Estimates, from a fitted model

Recall that the ML-estimated elastic stiffness c_44 of Sr9Zr2O13 is 61 gigapascals.